Ca2MgAs6N2 (space group P63/mmc), point defect Li_{Ca}, in the growth that favours it most
functional: ML-r2SCAN with HSE06 band edges
remark: further charges may be stable
formation energy (EF = Eg/2): 0.67 eV

Tl2TiAuBr6 (space group P1)
functional: ML-r2SCAN+rVV10
effective mass of electrons: 6.7 m_0

Rb4KReO6 (space group C2/m)
functional: ML-HSE
estimated band gap: 3.62 eV

La2Pt4CuGe3 (space group P1)
functional: ML-r²SCAN
estimated band gap: 0.00 eV

Mg2BN2Br(0001) (space group R-3m)
functional: ML-r²SCAN
ionization potential: 6.49 eV

MgSnAsP (space group I212121), point defect Sc_{Mg}
functional: ML-r2SCAN+rVV10 with HSE06 band edges
remark: further charges may be stable
charge-state transition level (+1/0) referenced to the VBM: 1.64 eV

Fm-3m Mg2Sn(110) on F-43m GaSb(110)
functional: ML-r2SCAN+rVV10 with HSE06 band edges
valence band discontinuity ΔEv (positive if higher in the film): 0.30 eV

apatite Ca5P3O12F(0001) on double perovskite Ca3WO6(001)
functional: ML-r2SCAN+rVV10
remark: this method failed a lab check
separation work: 1.23 J m-2

orthorhombic Sc2Se3(001) deposited on cubic ZnSe(110)
functional: ML-r2SCAN+rVV10 with HSE06 band edges
valence band discontinuity ΔEv (positive if higher in the film): 0.35 eV

LaCl3(021) (space group Cmcm)
functional: ML-r2SCAN+rVV10
surface energy per unit area: 0.25 J m-2

Cs2Tl3NpO6 (space group Fmm2)
functional: ML-r²SCAN
E_form: -1.82 eV atom⁻¹

ITZO glass (Zn:In:Sn = 57:28:15)
functional: ML-r²SCAN
remark: a learned potential made the glass
static k value: 14.6

Zr21.2Hf5.1Y4.8Ti3.1O65.9 glass
functional: ML-r²SCAN
remark: a learned potential made the glass
static k value: 22.8

Sn(100) on an olivine-structured Mg2SiO4(100) substrate
functional: ML-r2SCAN+rVV10 with HSE06 band edges
n-type SBH: 3.54 eV

Pd2Pt3Al9 (space group C2/c)
functional: ML-r²SCAN
E_form: -0.92 eV atom⁻¹

Mg3Si in contact with amorphous HfSiO4
functional: ML-r²SCAN
remark: a learned potential made the glass; this method failed a lab check
gate electrode EWF: 3.61 eV

Ca7Bi4Al4O7 (space group C2/c), at 300 K
functional: ML-r²SCAN
lattice thermal conductivity without isotope scattering: 1.46 W/(m·K)

orthorhombic Ag3PSe4(010) deposited on tetragonal Sr2TiO4(001)
functional: ML-r2SCAN+rVV10 with HSE06 band edges
valence band discontinuity ΔEv (positive if higher in the film): 0.69 eV

ordered AgHg2CdBTe0.5S4.5 (space group C2)
functional: ML-r2SCAN+rVV10
E_form: -0.34 eV atom⁻¹

Mn3AlNi6 (space group Cm)
functional: ML-r²SCAN
estimated band gap: 0.00 eV

I4/mmm WSi2(101) on Fddd TiSi2(001)
functional: ML-r2SCAN+rVV10
remark: this method failed a lab check
separation work: 3.35 J m-2

gallium-germanium-tellurium-selenium glass (37 at.% Ga, 12 at.% Ge, 41 at.% Te and 10 at.% Se)
functional: ML-r²SCAN
remark: a learned potential made the glass
static k value: 16.3

Sr5ZnO6(131) (space group C2/m)
functional: ML-r2SCAN+rVV10
ionization potential: 3.79 eV

amorphous SiO2/HfO2 with an oxide layer of 50% Al and 50% Y
functional: ML-r²SCAN
remark: a learned potential made the glass; this method failed a lab check; the HfO2 is largely crystalline
Vt shift: -0.171 V